Machine-learning estimates

We ran ML-r2SCAN on PtLi2 (P-3m1, No. 164) and found that its bulk modulus is 63 GPa.
We ran ML-r2SCAN on the (0 0 1) Ra16LaAg8Sc7O32 surface (I4/mmm, No. 139) and found that its surface energy is 0.8 J/m2.
We ran ML-r2SCAN+rVV10 on non-crystalline (Bi2O3)0.65(Nb2O5)0.18(Al2O3)0.17 (remark: a learned potential made the glass) and found that its formation energy is -2.0 eV/atom.
We ran ML-r2SCAN+rVV10 on TlCrS4 (C2/m, No. 12) and found that its plasma frequency is 1.8 eV.
When HfPd2Au (I4/mmm) is calculated with ML-r2SCAN, the shear modulus is 74 GPa.
We ran ML-r2SCAN on KNa3S4O14 (C2/c, No. 15) and found that its electronic permittivity is 2.2.
We ran ML-HSE06 on the (1 0 0) RaMg7Zn24O32 surface (P1, No. 1) (from the bulk band edges) and found that its ionization energy is 6.5 eV.
We ran ML-r2SCAN+rVV10 on Ag2GeAuSe2S2 (P1, No. 1) and found that its energy of formation is -0.1 eV/atom.
When ZrZn on InP(100) is calculated with ML-r2SCAN, the interface energy is -0.6 J/m².
When Zn vacancy in AgZn2InTe4 (I-42m) (in the growth that favours it most) is calculated with ML-r2SCAN+rVV10 with HSE06 band edges (remark: further charges may be stable), the formation energy with Fermi level in mid gap is 0.5 eV.
We ran an ML model of a dielectric-dependent hybrid + SOC on the BaxCa1−xHfO3 (x = 0.5)–CaZrO3 heterointerface, coherently strained to (001)-oriented K0.5Ag0.5TaO3 (remark: this method failed a lab check) and found that its electron barrier from the first layer into the second is 0.2 eV.
We ran ML-r2SCAN+U on K6Mn3Ag3MoF28 (Pc, No. 7) and found that its energy of formation is -2.6 eV/atom.
When Ba3PtHfSe3S3 (Cc, No. 9) is calculated with ML-r2SCAN, the bulk modulus is 42 GPa.
When VPt6Sn (P4/mmm, No. 123) is calculated with ML-r2SCAN, the bulk modulus is 234 GPa.
We ran ML-r2SCAN+rVV10 with HSE06 band edges on the tetragonal Y2BiO2(001)/perovskite KTaO3(110) contact (remark: this method failed a lab check) and found that its electron barrier is -0.3 eV.
When Al on P's site in ZnAlPS (Pna21) is calculated with ML-r2SCAN with HSE06 band edges (remark: further charges may be stable), the transition level above valence band (+1/0) is 1.3 eV.
When NiCr2O4 (nickel(II) chromite) (P4_32_12, No. 96) is calculated with ML-r2SCAN+U (remark: without LO-TO splitting), the top optical phonon is 691 cm-1.
When Na2LiAlP2 (Ibam, No. 72) is calculated with ML-HSE06, the estimated band gap is 2.5 eV.
When Pt as a dilute alloying solute in As (arsenic) (R-3m, No. 166) is calculated with ML-r2SCAN+rVV10, the heat of solution from its element is 0.0 eV.
We ran ML-HSE06 on non-crystalline (Ta2O5)0.54(Al2O3)0.25(La2O3)0.21 (remark: a learned potential made the glass) and found that its estimated gap with tail states is 5.0 eV.
We ran ML-r2SCAN on the (0 0 1) BaC6H surface (Pmmn, No. 59) and found that its surface energy is 0.2 J/m2.
We ran ML-r2SCAN on the (4 1 1) Ba2MnO4 surface (I4/mmm, No. 139) and found that its surface energy is 0.8 J/m2.
We ran ML-HSE06 on the (10-10) Ba3In2WO9 surface (P-3m1, No. 164) (from the bulk band edges) and found that its ionization energy is 6.1 eV.
We ran ML-r2SCAN on MgAl2SiC3 (P63mc) and found that its mean electron mass is 0.4 m_e.
We ran ML-r2SCAN on V and Ru on each other's sites in VCoRuSi (F-43m) (charge: 0) and found that its energy to exchange two nearby atoms is 0.5 eV.
We ran ML-r2SCAN on Al2O3 with a largely disordered Mg3Zr overlayer (remark: a learned potential made the glass) and found that its unrelaxed work of separation is 2.6 J/m².
When Pm3Y3Mg4Co2Sn9 (P-42_1m, No. 113) is calculated with ML-r2SCAN, the energy of formation is -0.6 eV/atom.
When Te on the Se site (Te_{Se}) in CaScInTeSe6 (C2, No. 5) is calculated with ML-r2SCAN with HSE06 band edges (remark: further charges may be stable), the transition level above valence band (0/-1) is 1.5 eV.
When Er3GaCoCu2S8 (P6_3, No. 173) is calculated with ML-r2SCANh, the static permittivity is 15.
We ran ML-r2SCAN on Al5Ga5Ge6 (I4/mcm, No. 140) and found that its bulk modulus is 68 GPa.
When Y3AuGa12 (P6_322, No. 182) is calculated with ML-r2SCAN, the mean linear thermal expansion at 300 K is 17 ppm/K.
We ran an ML model of a learned potential on non-crystalline (SiO2)0.506(MgO)0.326(La2O3)0.124(TiO2)0.045 and found that its density is 3.6 g/cm³.